Output of a DFT surrogate for known or invented materials (not calculations).

When the AuBa/a-SiO2 interface is calculated with ML-r2SCAN meta-GGA (remark: a learned potential made the glass; this method failed a lab check), the eWF is 2.86 eV.
When the MoCd/a-Al2O3 interface is calculated with ML-r2SCAN meta-GGA (remark: a learned potential made the glass; this method failed a lab check), the eWF is 3.91 eV.